Estimated by a model fitted to DFT

ML-HSE06 predicts that the iron–sulfur complex (Fe_i–S_O) in monoclinic hafnium oxide has a binding energy (positive if they attract) (S_O(+2) + Fe_i(+2) → S_O–Fe_i(+4)) of -0.22 eV.

ML-predicted HSE06 predicts that indium diffusing interstitially in SiC (silicon carbide) (P63mc, hexagonal) (4H, singly positive) has a migration barrier of 2.29 eV.